These calculated values have been blurred a little, so none is exact

compound; case; theory; long-range migration barrier (along [1 0 1]) [eV]
HfO2; Mo_int in the +2 charge state, monoclinic, unpaired electrons: 2; approximate r2SCAN; 2.63